Output of a DFT surrogate for possibly hypothetical materials.

Crystal  Method  Grain boundary segregation free energy [eV]
Cu host with Tc solute at T = 650 K  ML-r2SCAN  -0.30
W host with Nb solute at T = 500 K  ML-r2SCAN  -0.36
Au host with I solute at T = 500 K  ML-r2SCAN  -0.73
Rh host with Co solute at T = 400 K  ML-r2SCAN  -0.18